Estimates, from a fitted model

# ML-estimated highest phonon frequency [wavenumbers]
aluminum zirconium nitride AlZr4N3: 540
calcium silver carbide CaAgC2: 1800
tin hafnium fluoride Sn2HfF8: 590
CrN0.99Ga0.01: 520
rubidium gallium selenide RbGaSe2: 270
KVSF4: 740
Pr4TaClO8: 770
Hg2H3I2Cl3: 1600